grossular (Ca3Al2Si3O12) was studied in ML-r2SCAN, where its static dielectric constant ε0 equals 8.7.